Task: estimate the ML-DFT (r2SCAN) result for Ag2 Ba1 Co2 (C2/m).
Answer: energy width ΔE of the hyperbolic window 0.000 eV

Q: What does ML-DFT (r2SCAN) give for Ba3 Co6 Cu2 P8 Sr1 (Cm)?
A: The energy width ΔE of the hyperbolic window is 0.000 eV.

Task: estimate the ML-DFT (r2SCAN) result for Sr2Ag5Zn5 (Imma).
Answer: energy width ΔE of the hyperbolic window 0.000 eV

Task: estimate the ML-DFT (r2SCAN) result for Fe1 Lu2 Ni3 (P6₃/mmc).
Answer: energy width ΔE of the hyperbolic window 0.000 eV

Task: estimate the ML-DFT (r2SCAN) result for Mg1 Pt8 (I4/mmm).
Answer: energy width ΔE of the hyperbolic window 0.000 eV

Q: What does ML-DFT (r2SCAN) give for C16 Hf8 Nb21 Pd16 Ti3 (P3m1)?
A: The energy width ΔE of the hyperbolic window is 0.000 eV.

Q: What does ML-DFT (r2SCAN) give for C4 Hf3 W1 (I4/mmm)?
A: The energy width ΔE of the hyperbolic window is 0.000 eV.

Q: What does ML-DFT (r2SCAN) give for Al1 Hf1 Pd2 Pt4 (P2₁/m)?
A: The energy width ΔE of the hyperbolic window is 0.000 eV.

Task: estimate the ML-DFT (r2SCAN) result for Al3 B8 Ba6 Co8 Sc2 (P3m1).
Answer: energy width ΔE of the hyperbolic window 0.000 eV

Q: What does ML-DFT (r2SCAN) give for Mn6 Nb1 V5 (Cmmm)?
A: The energy width ΔE of the hyperbolic window is 0.000 eV.

Q: What does ML-DFT (r2SCAN) give for Ag2 Rh8 Sc1 (C2/m)?
A: The energy width ΔE of the hyperbolic window is 0.000 eV.

Task: estimate the ML-DFT (r2SCAN) result for Al1 C2 Ga1 Zr4 (P6̄m2).
Answer: energy width ΔE of the hyperbolic window 0.000 eV

Task: estimate the ML-DFT (r2SCAN) result for Au4 Ba2 Mg1 Sb3 (P4̄m2).
Answer: energy width ΔE of the hyperbolic window 0.000 eV

Task: estimate the ML-DFT (r2SCAN) result for Ni9 Ru1 Ta1 Zn4 (I4/mmm).
Answer: energy width ΔE of the hyperbolic window 0.000 eV

Task: estimate the ML-DFT (r2SCAN) result for Ag1 Hf1 In1 Zr1 (Pmmm).
Answer: energy width ΔE of the hyperbolic window 0.000 eV

Q: What does ML-DFT (r2SCAN) give for C1 Mg1 Sc2 (P6₃/mmc)?
A: The energy width ΔE of the hyperbolic window is 0.001 eV.

Task: estimate the ML-DFT (r2SCAN) result for Ba2 Bi3 Cu1 Pt4 (P4̄m2).
Answer: energy width ΔE of the hyperbolic window 0.000 eV

Q: What does ML-DFT (r2SCAN) give for Al2 As1 Nd5 (I4/mcm)?
A: The energy width ΔE of the hyperbolic window is 0.000 eV.

Q: What does ML-DFT (r2SCAN) give for Bi1 S2 Sc1 (P4/mmm)?
A: The energy width ΔE of the hyperbolic window is 1.174 eV.

Q: What does ML-DFT (r2SCAN) give for La3Eu3Pt3Au4 (R3m)?
A: The energy width ΔE of the hyperbolic window is 0.000 eV.

Task: estimate the ML-DFT (r2SCAN) result for Au1 Cu1 Ti2 (P4/nmm).
Answer: energy width ΔE of the hyperbolic window 0.000 eV

Task: estimate the ML-DFT (r2SCAN) result for Cu1 Ga3 Pd4 Sn2 (P4̄m2).
Answer: energy width ΔE of the hyperbolic window 0.000 eV

Task: estimate the ML-DFT (r2SCAN) result for Bi1 Fe8 (I4/mmm).
Answer: energy width ΔE of the hyperbolic window 0.000 eV

Q: What does ML-DFT (r2SCAN) give for Ag18 Al6 Sn7 Sr4 (Cmmm)?
A: The energy width ΔE of the hyperbolic window is 0.000 eV.